Estimated by a model fitted to DFT

{"compound": "YF3", "space_group": "Pnma", "system": "interstitial hafnium diffusion, orthorhombic, charge +2", "method": "surrogate HSE06", "activation energy for migration [eV]": 1.8}
{"compound": "CaF2", "system": "interstitial Br atom [+1], fluorite-type", "method": "ML-predicted r2SCAN", "diffusion barrier [eV]": 1.3}
{"compound": "Cu2O", "system": "Al atom at an interstitial site carrying total charge +1, cuprite", "method": "ML-predicted r2SCAN", "energy barrier for diffusion (excluding formation) [eV]": 0.8}
{"compound": "SiC", "space_group": "F-43m", "system": "I_Si with a neighbouring V_Si [+2], 3C", "method": "ML-r2SCAN", "activation energy for migration [eV]": 5.76}
{"compound": "CdTe", "system": "N interstitial in charge state -1, zinc-blende", "method": "ML-predicted HSE06", "kinetic barrier to long-range diffusion [eV]": 1.02}
{"compound": "GaN", "space_group": "P63mc", "system": "migration of interstitial boron, wurtzite, charge -1", "method": "ML-r2SCAN", "energy barrier for diffusion (excluding formation) [eV]": 1.88}
{"compound": "zinc-blende ZnSe", "system": "W(Zn) diffusing via V(Zn) carrying total charge -3", "method": "surrogate r2SCAN", "kinetic barrier to long-range diffusion [eV]": 1.69}
{"compound": "zinc-blende ZnTe", "system": "interstitial Al in charge state +1", "method": "surrogate HSE06", "migration barrier [eV]": 0.96}
{"compound": "Si3N4", "space_group": "P63/m", "system": "+3 state of Fe_int, β-phase", "method": "ML-estimated HSE06", "migration barrier [eV]": 0.28}
{"compound": "YOF", "space_group": "R-3m", "system": "Ti on interstitial sites [+1], rhombohedral", "method": "ML-r2SCAN", "rate-limiting migration barrier [eV]": 1.97}
{"compound": "bixbyite Sc2O3", "system": "vacancy-assisted Ba on Sc sites (with V_Sc), q = -4", "method": "ML-r2SCAN", "migration barrier [eV]": 2.7}
{"compound": "litharge-type SnO", "system": "S_int^-2", "method": "ML-r2SCAN", "migration barrier [eV]": 0.43}
{"compound": "garnet Y3Al5O12", "system": "Ta(i)^+5", "method": "ML-HSE06", "long-range migration barrier [eV]": 1.79}
{"compound": "BeO", "space_group": "P63mc", "system": "interstitial iron diffusion, wurtzite, charge +1", "method": "ML-r2SCAN", "migration barrier [eV]": 0.96}
{"compound": "TiO2", "space_group": "P42/mnm", "system": "Fe migration by the interstitial mechanism, rutile, charge +1", "method": "ML-predicted HSE06", "kinetic barrier to long-range diffusion [eV]": 0.51}
{"compound": "θ-Al2O3", "system": "vacancy-mediated As_O (V_O partner) carrying total charge +1", "method": "surrogate HSE06", "migration barrier [eV]": 3.36}
{"compound": "orthorhombic Si2N2O", "system": "Be_int with charge 0", "method": "surrogate HSE06", "kinetic barrier to long-range diffusion [eV]": 1.21}
{"compound": "rhombohedral LaAlO3", "system": "interstitially diffusing N, q = -3", "method": "estimated r2SCAN", "rate-limiting migration barrier [eV]": 1.75}
{"compound": "GaP", "space_group": "F-43m", "system": "W migration by the interstitial mechanism, zinc-blende, charge +4", "method": "ML-estimated HSE06", "migration enthalpy [eV]": 1.99}
{"compound": "HfZrO4", "space_group": "Pc", "system": "+1 state of Al on interstitial sites, ordered ferroelectric", "method": "estimated r2SCAN", "long-range migration barrier [eV]": 1.89}
{"compound": "zinc-blende BAs", "system": "+2 state of Ca interstitial", "method": "surrogate HSE06", "migration barrier [eV]": 2.31}
{"compound": "LiTaO3", "space_group": "R3c", "system": "+2 state of mobile interstitial Fe, rhombohedral", "method": "surrogate HSE06", "hopping barrier for long-range diffusion [eV]": 1.65}
{"compound": "tetragonal SrTiO3", "system": "F_O bound to a nearest-neighbour O vacancy in charge state +1", "method": "ML-estimated HSE06", "kinetic barrier to long-range diffusion [eV]": 2}
{"compound": "Ga2O3", "space_group": "C2/m", "system": "vanadium migration by the interstitial mechanism, β-phase, charge +2", "method": "surrogate HSE06", "migration barrier [eV]": 0.95}